Learned estimates of DFT results for possibly hypothetical materials:

According to ML-r2SCAN with HSE06 band edges, an aluminum interstitial in rhombohedral Sm3AlO6 (R-3) (remark: further charges may be stable; 4f levels left out) has a transition level above valence band (0/-1) of 5.19 eV.

At the ML-DD-RSH-CAM level, a gallium interstitial in monoclinic Sr3Ga2P4 (C2/c) (remark: further charges may be stable) shows a transition level above valence band (0/-1) of 1.49 eV.

According to ML-r2SCAN+rVV10 with HSE06 band edges, an aluminum vacancy defect in rhombohedral HfMg2Al2Se7 (R-3m) (remark: further charges may be stable) has a transition level above valence band (0/-1) of 0.45 eV.

According to ML-r2SCAN+rVV10 with HSE06 band edges, an arsenic vacancy defect in tetragonal MgBeSi2As4 (I-4) (remark: further charges may be stable) has a transition level above valence band (0/-1) of 0.88 eV.

At the ML-r2SCAN with HSE06 band edges level, an aluminum-for-titanium substitution in orthorhombic titania (TiO2) (Pbcn) (remark: further charges may be stable) shows a transition level above valence band (0/-1) of 0.76 eV.

According to ML-HSE, a lithium-for-strontium substitution in tetragonal K2SrP4O12 (I-4) (remark: further charges may be stable) has a transition level above valence band (0/-1) of 0.91 eV.

According to ML-r2SCAN+rVV10 with HSE06 band edges, a selenium-for-antimony substitution in orthorhombic Ra12Sb3MoN7 (Cmm2) (remark: further charges may be stable) has a transition level above valence band (0/-1) of 1.36 eV.

At the ML-r2SCAN with HSE06 band edges level, a lithium-for-calcium substitution in cubic calcium indate (CaIn2O4) (Fd-3m) (remark: further charges may be stable) shows a transition level above valence band (0/-1) of 1.13 eV.

At the ML-HSE level, N on O's site in Sn3O4 (P42/mbc) (remark: further charges may be stable) shows a transition level above valence band (0/-1) of 0.58 eV.

According to ML-HSE, a nickel-for-indium substitution in tetragonal AgInGeTe4 (I-4) (remark: further charges may be stable) has a transition level above valence band (0/-1) of 0.01 eV.

At the ML-r2SCAN+rVV10 with HSE06 band edges level, C on Te's site in Ag2CdHfTeSe3 (Cm) (remark: further charges may be stable) shows a transition level above valence band (0/-1) of 0.34 eV.

At the ML-HSE level, La on N's site in BN (P63/mmc) (remark: further charges may be stable) shows a transition level above valence band (0/-1) of 3.86 eV.

According to ML-HSE, Hf on Ge's site in BeGeN2 (I-42d) (remark: further charges may be stable) has a transition level above valence band (0/-1) of 4.64 eV.

According to ML-DD-RSH-CAM, C on N's site in Ga5C3N (P63/mmc) (remark: further charges may be stable) has a transition level above valence band (0/-1) of 0.26 eV.

At the ML-r2SCAN with HSE06 band edges level, a magnesium-for-aluminum substitution in rhombohedral ordered Ga1.5Al0.5O3 (R-3) (remark: further charges may be stable) shows a transition level above valence band (0/-1) of 1.13 eV.

According to ML-r2SCAN+rVV10 with HSE06 band edges, Cd vacancy in Ag2CdGeTe3Se (Cm) (remark: further charges may be stable) has a transition level above valence band (0/-1) of 0.08 eV.

At the ML-DD-RSH-CAM level, a lithium-for-zinc substitution in orthorhombic zinc orthostannate (Zn2SnO4) (Cmmm) (remark: further charges may be stable) shows a transition level above valence band (0/-1) of 2.04 eV.

According to ML-r2SCAN with HSE06 band edges, a titanium-for-yttrium substitution in cubic yttrium aluminum garnet (Y3Al5O12) (Ia-3d) (remark: further charges may be stable) has a transition level above valence band (0/-1) of 5.86 eV.

According to ML-r2SCAN with HSE06 band edges, As on S's site in AlPS4 (I41/acd) (remark: further charges may be stable) has a transition level above valence band (0/-1) of 2.17 eV.

According to ML-DD-RSH-CAM, interstitial hydrogen in rhombohedral TlCd(NO2)3 (R3) (remark: further charges may be stable) has a transition level above valence band (0/-1) of 3.88 eV.

At the ML-HSE level, an aluminum-for-germanium substitution in orthorhombic Cu2ZnGeSe2S2 (Pmn21) (remark: further charges may be stable) shows a transition level above valence band (0/-1) of 0.06 eV.

According to ML-HSE, a hydrogen vacancy defect in orthorhombic AgVO3·H2O (Pnma) (remark: further charges may be stable) has a transition level above valence band (0/-1) of 1.17 eV.

At the ML-r2SCAN with HSE06 band edges level, a niobium-for-selenium substitution in tetragonal ordered MgSe0.2S0.8 (I4/mmm) (remark: further charges may be stable) shows a transition level above valence band (0/-1) of 2.47 eV.

According to ML-HSE, Br on Se's site in SrBi2NiSe5 (P21/c) (remark: further charges may be stable) has a transition level above valence band (0/-1) of 1.35 eV.

According to ML-r2SCAN with HSE06 band edges, a nitrogen-on-tin antisite in orthorhombic Sn2O(HfN2) (Pccn) (remark: further charges may be stable) has a transition level above valence band (0/-1) of 0.34 eV.

According to ML-DD-RSH-CAM, a germanium-for-antimony substitution in trigonal Sr3Ga3SbSi2O14 (P321) (remark: further charges may be stable) has a transition level above valence band (0/-1) of 2.85 eV.

At the ML-HSE level, a sodium vacancy defect in orthorhombic Na3SbO(PO4)2 (P212121) (remark: further charges may be stable) shows a transition level above valence band (0/-1) of 0.99 eV.

At the ML-r2SCAN with HSE06 band edges level, a lithium-for-magnesium substitution in tetragonal ordered MgSn0.5Ge0.5P2 (I-4) (remark: further charges may be stable) shows a transition level above valence band (0/-1) of 0.17 eV.

According to ML-HSE, an iron-for-oxygen substitution in cubic Ba4Ga6O12S (I-43m) (remark: further charges may be stable) has a transition level above valence band (0/-1) of 3.32 eV.

At the ML-r2SCAN with HSE06 band edges level, a boron vacancy defect in orthorhombic lithium orthothioborate (Li3BS3) (Pnma) (remark: further charges may be stable) shows a transition level above valence band (0/-1) of 2.11 eV.

According to ML-DD-RSH-CAM, C on N's site in Mg8Y5N10I (Imma) (remark: further charges may be stable) has a transition level above valence band (0/-1) of 1.53 eV.

According to ML-r2SCAN with HSE06 band edges, a ruthenium-for-tantalum substitution in trirutile-type magnesium tantalate (remark: further charges may be stable) has a transition level above valence band (0/-1) of 1.93 eV.